## amorphous Hf8Mo70Ni22 alloy
ML-r2SCAN results
remark: a learned potential made the glass
formation energy: 0.2 eV/atom

## tetragonal Be2Na4K2O5 (space group P4_2/mnm, #136), potassium-site holmium
ML-r²SCAN with HSE06 band edges results
remark: further charges may be stable; 4f levels left out
transition level above valence band (+1/0): 4.0 eV

## orthorhombic AlNiTa (space group Imma, #74)
ML-r2SCAN results
shear modulus: 129 GPa

## NbO/AlP(110) Schottky contact
ML-r2SCAN results
interface energy: -0.5 J/m²

## amorphous SiO2/HfO2 with a mixed-oxide dipole layer (50% Sc, 50% Tl)
ML-r2SCAN results
remark: a learned potential made the glass; this method failed a lab check; the HfO2 is largely crystalline
threshold shift: -0.71 V

## cubic Sn5Rh3La2 (space group P-43n, #218)
ML-r2SCAN results
resistivity at 300 K: 117 μΩ cm

## interface of AlSb with ZnxCd1−xTe (x = 0.9375), strained to InAs (001)
ML-HSE06+SOC results
remark: this method failed a lab check
electron barrier from the first layer into the second: 0.0 eV

## Fr5AgBi2 (space group R-3m)
ML-HSE06 results
electronic permittivity: 7.1

## fcc Au, Ag at infinite dilution
ML-r2SCAN results
heat of solution from its element: -0.2 eV

## CoSn2(100)/Ba3Nb2O8(01-15) Schottky contact, fit 2
ML-r²SCAN+rVV10 with HSE06 band edges results
remark: this method failed a lab check
electron barrier: 2.2 eV

## crystalline Al3Hf on amorphous ZrO2
ML-r2SCAN results
remark: a learned potential made the glass
unrelaxed work of separation: 2.5 J/m²

## film of SrBr2(001) on Ba2ZnN2(001)
ML-r²SCAN+rVV10 with HSE06 band edges results
valence offset (film less substrate): -3.4 eV